amorphous Sb₂₁Te₂₂S₅₇ / ML-r²SCAN+D3 (remark: a learned potential made the glass) / formation energy per atom -0.06 eV atom⁻¹
K₈Ga₉Ge₂Se₂₀ in P2₁/c, (001) face, from the bulk band edges / ML-r²SCAN+rVV10 / E_vac − E_VBM 4.80 eV